# Estimates from a network trained on simulations for possibly hypothetical materials

[an ML model of a dielectric-dependent hybrid + spin-orbit coupling] YInO3/Ba0.5Sr0.5Sn0.75Ge0.25O3 interface, (001) orientation, at the in-plane lattice constant of Ba0.5Sr0.5Sn0.25Ge0.75O3 (remark: this method failed a lab check): CBO (second layer relative to the first layer) = -2.1 eV
[ML-r2SCAN, from the Fermi surface] PdGe (Pnma): ⟨ħω_p⟩ = 5.1 eV
[ML-DFT (r2SCAN)] (001) MoPt6Sn surface (P4/mmm): surface energy γ = 1.4 J/m2
[ML-hybrid DFT (HSE06)] YCuTe2 (P3m1), Fe_Te (remark: further charges may be stable): (+1/0) thermodynamic transition level above the valence band edge = 0.2 eV
[ML-hybrid DFT (HSE06)] (010) MgMnPdO4 surface (P-1), from the bulk band edges: ionization energy = 6.1 eV
[ML-DFT (r2SCAN)] AcBiSnO6 (P-31c) (remark: without LO-TO splitting): highest optical phonon frequency at Γ = 622 cm⁻¹
[ML-DFT (r2SCAN)] Mg3AlTc4N8 (P6_3/mmc), neutral V_N, N-rich growth conditions: E_form = 1.1 eV
[ML-DFT (r2SCAN)] Ni2B on an InAlP2(110) substrate: specific interfacial energy = 1.1 J/m2
[ML-r2SCAN with HSE06 band edges] LaTa3O9 (C2/m), vanadium on the Ta site, at the defect's most favorable μ limit (remark: further charges may be stable): energy of defect formation with the Fermi level at the gap centre = 1.1 eV
[ML-DFT (r2SCAN)] nickel containing dissolved sulfur at 900 kelvin: grain boundary segregation free energy = -1.2 eV
[ML-DFT (r2SCAN)] Y3GePd3Rh2 (Cm): B0 = 125 GPa
[ML-r2SCAN+rVV10 with HSE06 band edges] K3AuO2 (R-3c), O_i (remark: further charges may be stable): (+1/0) thermodynamic transition level above the valence band edge = 0.2 eV